Surrogate-model predictions

## bixbyite In2O3 [No. 206], indium-vacancy-assisted migration of indium-site nickel, doubly negative
ML-predicted r2SCAN results
migration barrier: 2.28 eV

## zincblende GaAs [No. 216], Cu_Ga-Fe_Ga pair
ML-HSE06 results
E_bind for (Cu_Ga-Fe_Ga)^× from Cu_Ga^× + Fe_Ga^× (energy cost of separating the pair): 0.19 eV

## Cu2O [Pn-3m], Be on Cu's site next to Mg on Cu's site
estimated HSE06 results
E_bind for neutral pair from neutral constituents (energy cost of separating the pair): 0.7 eV

## 4H-SiC [No. 186], silicon-vacancy-assisted migration of silicon-site fluorine, singly negative
ML-r2SCAN results
migration barrier: 6.01 eV

## hexagonal GaN, Hf_Ga-Mo_Ga pair
ML-HSE06 results
remark: shallow levels aren't counted
(+3/+2) defect level above the top of the valence band: 1.01 eV

## zincblende CdTe, C_Te-Ti_Cd pair
ML-HSE06 results
remark: shallow levels aren't counted
(-1/-2) defect level above the top of the valence band: 1.47 eV

## zinc-blende AlAs [F-43m], C on As's site next to La on Al's site
surrogate HSE06 results
remark: shallow levels aren't counted
(0/-1) defect level above the top of the valence band: 0.06 eV

## α-quartz SiO2 [P3221], Mg on Si's site next to interstitial vanadium (V, which isn't a vacancy)
ML-HSE06 results
E_bind for (Mg_Si-vanadium_i)′ from Mg_Si′′ + vanadium_i^• (energy cost of separating the pair): 3.01 eV

## diamond cubic Si [No. 227], Be_i-Mn_i pair
ML-estimated HSE06 results
remark: shallow levels aren't counted
(+2/+1) defect level above the top of the valence band: 0.13 eV

## rocksalt TaC [No. 225], tantalum-vacancy-assisted migration of tantalum-site molybdenum
ML-estimated r2SCAN results
migration barrier: 5.14 eV

## rhombohedral LaAlO3 [R-3c], F on O's site next to W on Al's site
estimated HSE06 results
E_bind for (F_O-W_Al)^× from F_O^• + W_Al′ (energy cost of separating the pair): 0.42 eV

## 2H-MoS2 [P63/mmc], Ge on Mo's site next to interstitial O
ML-predicted HSE06 results
E_bind for (Ge_Mo-O_i)′′ from Ge_Mo′′ + O_i^× (energy cost of separating the pair): 0.04 eV

## rocksalt ZrN [No. 225], nitrogen-vacancy-assisted migration of nitrogen-site silver
estimated r2SCAN results
migration barrier: 3.67 eV

## cubic Y2O3 [No. 206], Al_Y-Na_i pair
ML-estimated HSE06 results
E_bind for neutral pair from neutral constituents (energy cost of separating the pair): 0.89 eV

## baddeleyite (ZrO2), Sc_Zr-Zn_Zr pair
estimated HSE06 results
remark: shallow levels aren't counted
(-1/-3) defect level below the bottom of the conduction band: 3.62 eV

## β-Ga2O3 [C2/m], La on Ga's site next to interstitial Li
ML-estimated HSE06 results
E_bind for Fermi level at the host's own trapped hole's level (energy cost of separating the pair): -0.07 eV

## hexagonal La2O3 [No. 164], Pd_i diffusion, singly positive
surrogate HSE06 results
migration barrier: 0.79 eV

## h-BN, pair made of boron-site tungsten and vanadium at an interstitial site
estimated HSE06 results
remark: shallow levels aren't counted
(+4/+3) defect level below the bottom of the conduction band: 4.51 eV

## zincblende GaSb, As_Ga-As_Sb pair
ML-estimated HSE06 results
E_bind for neutral pair from neutral constituents (energy cost of separating the pair): 0.37 eV

## zircon-type HfSiO4, Mo_Hf-Ta_Si pair
ML-HSE06 results
remark: shallow levels aren't counted
(-1/-2) defect level above the top of the valence band: 5.95 eV

## alpha-SnO, In_Sn-Sb_Sn pair
ML-predicted HSE06 results
E_bind for (In_Sn-Sb_Sn)^× from In_Sn′ + Sb_Sn^• (energy cost of separating the pair): 0.24 eV

## θ-Al2O3 [No. 12], Ba_Al-H_i pair
surrogate HSE06 results
remark: shallow levels aren't counted
(0/-2) defect level above the top of the valence band: 5.07 eV

## zincblende InP, C_P-F_P pair
estimated HSE06 results
remark: shallow levels aren't counted
(0/-1) defect level above the top of the valence band: 1.22 eV

## wurtzite ZnO [P63mc], As on O's site next to Na on Zn's site
ML-predicted HSE06 results
E_bind for (As_O-Na_Zn)^•••• from As_O^••• + Na_Zn′ + 2 h⁺ (energy cost of separating the pair): 3.99 eV